Machine-learning estimates, not calculations

formula  theory  work of separation per unit area [J m⁻²]
film of orthorhombic Bi2GeO5(100) on cubic RbBr(100)  ML-predicted r2SCAN+rVV10  0.43
film of cubic ScB12(100) on cubic NdHg(100)  ML-predicted r2SCAN+rVV10  3.7